Surrogate-model predictions

1. In (110)/Pd3Te2 (110) interface: ML-r2SCAN+rVV10 work of separation (WoS) 1.81 J/m2